Machine-learning estimates, not calculations

[surrogate r2SCAN] rock-salt magnesia, V(Mg)-mediated Fe(Mg) diffusion, -2 charge state: migration barrier = 2.09 eV